Machine-learning estimates, not calculations

- wurtzite GaN, Sb–S complex (Sb_Ga–S_N): ML-HSE06 (remark: shallow levels aren't counted) (2+/+) thermodynamic transition level above the valence band edge 2.87 eV
- α-quartz SiO2 in P3_221, K–P complex (K_i–P_Si): surrogate HSE06 pair binding energy (positive = bound) for neutral defects 3.98 eV
- Al2O3 in C2/m, diffusion of the C_Al-V_Al complex, θ-phase, doubly negative: ML-estimated r²SCAN migration barrier 3.23 eV
- rhombohedral LaAlO3 in R-3c, Be on La's site next to Zn on La's site: ML-HSE06 (remark: shallow levels aren't counted) (-/2-) thermodynamic transition level above the valence band edge 0.94 eV